Surrogate-model predictions

* monoclinic HfO2 (P21/c), Be on Hf's site next to interstitial Co: surrogate HSE06 Eb (positive means attraction) for Be_Hf²⁻ + Coᵢ⁻ ⇌ (Be_Hf-Coᵢ)³⁻ 0.78 eV
* 4H-carborundum, complex formed by a Li interstitial and an As dopant on a Si site: ML-HSE06 Eb (positive means attraction) for As_Si⁺ + Liᵢ⁻ ⇌ (As_Si-Liᵢ)⁰ 0.98 eV
* diamond cubic Si (Fd-3m), interstitial Mn next to interstitial O: ML-HSE06 Eb (positive means attraction) for Fermi level in the middle of the gap 0.83 eV
* Si2N2O (Cmc21), C on Si's site next to Sc on Si's site: ML-HSE06 (remark: shallow levels aren't counted) ε(0/-) − Ev 1.5 eV